Estimates, from a fitted model

Table. ML-estimated elastic modulus E [gigapascals].
Y3Nb2Se2N5: 174
cubic HfP$_{2}$O$_{7}$ (Pa$\bar{3}$): 138
Ge0.08Sn0.92: 56
InV3S0.45O8.55: 68
Ti$_{0.36}$Ta$_{0.387}$Zr$_{0.043}$V$_{0.21}$C: 494
Ge$_{0.15}$Si$_{1.85}$N$_{2}$O: 226
Hf2Mn3Cu9P7: 151
Ti0.66Al0.34N: 453
AlCo$_{2}$C: 235
Nb$_{3.09}$Al$_{0.91}$: 116
Co$_{0.1}$GdNi$_{2.9}$: 136
LiScNb: 63
Mn$_{2.6}$Ni$_{0.4}$O: 164
Ru1.8Zr1.2: 173
Al$_{4}$O: 115
cubic Nb$_{2.8}$Os$_{0.2}$In$_{0.92}$ (Pm$\bar{3}$n): 156
V$_{0.14}$Ta$_{0.86}$C: 515
Co7O3: 144
Y$_{2}$Si$_{2}$S$_{7}$: 65
Cr$_{0.6}$V$_{0.4}$C: 391
NbGe$_{0.9841}$Ga$_{0.0099}$: 239
Ti0.486Hf0.054Ta0.22V0.24C: 477
rhombohedral Nb$_{0.9}$Ga$_{0.1}$ (R$\bar{3}$m): 143
Ta$_{0.97}$Al$_{0.03}$: 189
P63/mmc Ti2.78Rh0.22Al1.1C1.8: 289
Ta$_{0.29}$V$_{0.71}$C: 482
Pd$_{0.91}$Ni$_{0.09}$: 150
CaCdZnSbBi: 50.0
NiB$_{6}$: 324
Fe$_{0.38}$Ni$_{0.62}$: 204
Nb$_{3}$Sn$_{4}$PbAu$_{3}$: 113
orthorhombic Ge$_{2}$H$_{2}$O (Cmc2$_{1}$): 29.4